Machine-learning estimates, not calculations

crystal & symmetry & case & functional & result \\
\hline
monoclinic hafnia & P2_1/c, #14 & interstitial Li neighboring Nb replacing Hf (Li_i–Nb_Hf) & ML-HSE & pair binding energy (EF = Ev + Eg/2, energy released on pairing) -0.09 eV \\
3C-silicon carbide & - & S replacing C neighboring As replacing Si (S_C–As_Si) & ML-predicted HSE & pair binding energy (p-type limit, EF = Ev, energy released on pairing) -1.55 eV \\